Predictions of a model fitted to DFT (not calculations):

Mn on top of SiO2 / ML-r2SCAN meta-GGA (remark: a learned potential made the glass; this method failed a lab check) / effective metal work function: 4.25 eV